Task: estimate the ML-DFT-r2SCAN result for Ti6O2C (P-31m).
Answer: bulk modulus 185 GPa

Task: estimate the ML-HSE06 on a learned potential's paths result for O vacancy migration in NpPuO₅ (No. 15) (ion charge: -2, path: the easiest).
Answer: migration barrier 0.63 eV

Task: estimate the ML-DFT-r2SCAN result for LaY₃ (No. 166).
Answer: phonon-limited resistivity at 300 K 96 μΩ cm

Q: What does ML-r2SCAN+rVV10 with HSE06 band edges give for NdMg₂ (100)/AlP (110) (remark: this method failed a lab check; 4f levels left out)?
A: The electron barrier is 0.57 eV.

Q: What does ML-r2SCAN+U+rVV10 give for Mn₃Cl₅F (No. 65)?
A: The energy of formation is -1.83 eV/atom.

Task: estimate the ML-DFT-r2SCAN result for Hf5TiC6 (C2/m).
Answer: bulk modulus 248 GPa

Task: estimate the ML-DFT-r2SCAN result for Ca₂Ge₂As₃P (No. 5).
Answer: energy of formation -0.61 eV/atom

Task: estimate the ML-DFT-r2SCAN result for amorphous Si44Al33Sc23 oxynitride with 31% N (remark: a learned potential made the glass).
Answer: formation energy -2.52 eV/atom

Q: What does ML-DFT-r2SCAN give for Sb₂BeGeP₄ (No. 82)?
A: The electronic permittivity by r2SCAN is 14.0.

Task: estimate the ML-DFT-r2SCAN result for Po₃PbO (No. 12).
Answer: bulk modulus 23.2 GPa

Task: estimate the ML-r2SCAN+U result for BeAu₂GeO₄ (No. 2).
Answer: energy of formation -1.44 eV/atom

Task: estimate the ML-DFT-r2SCAN result for ThPd₃ (No. 166).
Answer: energy of formation -0.89 eV/atom